Estimated by a model fitted to DFT

At the estimated DFT-HSE06 level, S at the O position neighboring La at the Zr position in monoclinic ZrO2 [No. 14] (remark: shallow levels aren't counted) shows a (+7/+5) transition level above the valence band of 0.32 eV. At the ML-predicted DFT-HSE06 level, interstitial F neighboring interstitial C in α-quartz SiO2 (remark: shallow levels aren't counted) shows a (-1/-3) transition level above the valence band of 6.58 eV.